formula  theory  remark  density (d) [g/cm3]
amorphous SnO2-ZnO-In2O3 (48.5 mol% ZnO and 3.1 mol% In2O3, balance SnO2)  ML-r²SCAN+rVV10  a learned potential made the glass  6.30
amorphous B2O3-TiO2 (molar ratio 50.4:49.6)  ML-r²SCAN+rVV10  a learned potential made the glass  2.61
amorphous HfO2-Lu2O3-SiO2 (molar ratio 89.8:7:3.2)  ML-r²SCAN+rVV10  a learned potential made the glass  9.26
amorphous Sb27S63Se10  ML-r²SCAN+rVV10  a learned potential made the glass  3.71